| Crystal | Symmetry | Case | Functional | Remark | Result |
|---|---|---|---|---|---|
| I-42d CdSnP2(100) on P-4m2 AlInAs2(100) [zincblende (110)] | - | - | ML-r2SCAN+rVV10 with HSE06 band edges | - | valence offset (film less substrate) -0.04 eV |
| AgSbO₃/NaTaO₃ heterojunction, strained to LaScO₃ (001) | - | - | an ML model of a dielectric-dependent hybrid + SOC | this method failed a lab check | electron barrier from the first layer into the second 2.22 eV |
| La3AlSe6 | Cmc21 | Ni on Al's site | ML-DD-RSH-CAM | further charges may be stable | transition level above valence band (0/-1) 0.55 eV |
| BaCuAs | Immm | pair of Cu_As and As_Cu antisite defects, charge: 0 | ML-r2SCAN+rVV10 | - | energy to exchange two nearby atoms 1.93 eV |